{"compound": "tetragonal Y12Ta4Si4Ru15Rh5", "space_group": "I-4m2, No. 119", "method": "ML-DFT (r2SCAN)", "elastic constant (C33) [GPa]": 241}
{"compound": "FrPaBr6", "space_group": "R-3m", "method": "ML-r2SCAN+rVV10 shifted to the HSE06 gap", "refractive index at long wavelengths": 1.88}
{"compound": "hexagonal MoSc2O5", "space_group": "P6_3/mmc, No. 194", "method": "ML-DFT (r2SCAN)", "states at Fermi level [per eV per atom]": 0.091}
{"compound": "orthorhombic Ga6FeW2", "space_group": "Immm, No. 71", "method": "ML-DFT (r2SCAN)", "states at Fermi level [per eV per atom]": 0.228}
{"compound": "Zr4W2C3P3", "space_group": "C2/c", "method": "ML-DFT (r2SCAN)", "reflectance (633 nm) [%]": 50.4}
{"compound": "orthorhombic Al4P2Te3", "space_group": "P2_12_12, No. 18", "method": "ML-r2SCAN+D4", "net moment [μB per atom]": 0.000}
{"compound": "rhombohedral CrZnBi2O6", "space_group": "R3, No. 146", "method": "ML-r2SCAN+U", "hole mass (in the ab plane) [m_e]": 3.3}
{"compound": "interface of CdTe with AlSb, pseudomorphic on CdS0.1875Te0.8125(001)", "method": "ML-HSE06 + SOC", "estimated first layer's gap [eV]": 1.21}
{"compound": "monoclinic ordered AgAlTe0.5Se1.5", "space_group": "C2, No. 5", "method": "ML-DFT (r2SCAN)", "hole polaron binding [meV]": 21.2}
{"compound": "TiRhCu", "space_group": "P-3m1", "method": "ML-DFT (r2SCAN)", "volume [Å³ per atom]": 13.8}
{"compound": "tetragonal Sn6V", "space_group": "P4/mmm, No. 123", "method": "ML-DFT (r2SCAN)", "interband ε2 (1 eV)": 64}
{"compound": "orthorhombic NiHfZrTm", "space_group": "Cmcm, No. 63", "method": "ML-DFT (r2SCAN)", "remark": "4f moments left out", "magnon bandwidth [meV]": 92}
{"compound": "Sn(100) on Si-ended V3Si(111) (A15 structure)", "method": "ML-r2SCAN+rVV10", "remark": "this method failed a lab check", "contact angle [degrees]": 0}
{"compound": "KTaO3(100) (Pm-3m) with a CrN(100) (Fm-3m) overlayer", "method": "ML-r2SCAN+rVV10", "interface dipole [eV]": 2.07}
{"compound": "trigonal Ni2SrF6", "space_group": "P-31m, No. 162", "method": "ML-r2SCAN+U shifted to the HSE06 gap", "refractive index at long wavelengths": 1.468}
{"compound": "Zr4Si3Sb5", "space_group": "P-4m2", "method": "ML-DFT (r2SCAN)", "formation energy with spin-orbit coupling [eV/atom]": -0.65}
{"compound": "trigonal Mo2InKO8", "space_group": "P-3m1, No. 164", "method": "ML-DFT (r2SCAN)", "electron polaron mass [m_e]": 14.0}
{"compound": "orthorhombic LiLaO5As", "space_group": "Pna2_1, No. 33", "method": "ML-r2SCAN+U shifted to the HSE06 gap", "birefringence at 589 nm": 0.087}
{"compound": "Rb2CuMnS4", "space_group": "Fddd", "method": "ML-r2SCAN+rVV10 shifted to the HSE06 gap", "birefringence at 589 nm": 0.73}
{"compound": "monoclinic Sm2SCl4", "space_group": "C2/c, No. 15", "method": "ML-r2SCAN+rVV10 shifted to the HSE06 gap", "refractive index at 589 nm (along c)": 2.14}
{"compound": "triclinic GaAlMg2PN5", "space_group": "P1, No. 1", "method": "ML-r2SCAN+rVV10", "net moment [μB per atom]": 0.000}
{"compound": "AgSn8Cu7S32", "space_group": "P1", "method": "ML-DFT (r2SCAN)", "net moment [μB per atom]": 0.000}
{"compound": "tetragonal LaTeF", "space_group": "P4/nmm, No. 129", "method": "ML-HSE06+D3", "volume [Å³ per atom]": 22.7}
{"compound": "tetragonal ZnPd2Ta2", "space_group": "P4/mbm, No. 127", "method": "ML-DFT (r2SCAN)", "interband ε2 (1.25 eV)": 32.9}
{"compound": "Sb2SeS2", "space_group": "P21/c", "method": "ML-r2SCAN+rVV10 shifted to the HSE06 gap", "birefringence at 589 nm": 0.81}
{"compound": "monoclinic PdMgHg2F6", "space_group": "C2/m, No. 12", "method": "ML-r2SCAN + SOC", "valence spin splitting coefficient α [eV Å]": 0.0000}
{"compound": "monoclinic HfZn2K2SeS4", "space_group": "C2/c, No. 15", "method": "ML-r2SCAN shifted to the HSE06 gap", "onset of direct absorption at 1 per μm [eV]": 2.09}
{"compound": "orthorhombic ZnSr2SbAs", "space_group": "Cmc2_1, No. 36", "method": "ML-r2SCAN+rVV10 and r2SCAN", "elastic constant (C66) [GPa]": 28.7}
{"compound": "tetragonal Co2Zr3Mg", "space_group": "P4/mmm, No. 123", "method": "ML-DFT (r2SCAN)", "interband ε2 (0.75 eV)": 38.8}
{"compound": "hexagonal Ni3Y5", "space_group": "P6_3/mcm, No. 193", "method": "ML-DFT (r2SCAN)", "vibrational free energy (100 K) [meV/atom]": 13.5}
{"compound": "orthorhombic TaZrCr2O8", "space_group": "Cmmm, No. 65", "method": "ML-r2SCAN+U", "magnetisation [T]": 0.438}
{"compound": "tetragonal Co6CrMnLiP5", "space_group": "P4mm, No. 99", "method": "ML-DFT (r2SCAN)", "remark": "probably metallic, and in good metals electrons carry most of the heat", "minimum lattice thermal conductivity [W/(m K)]": 1.59}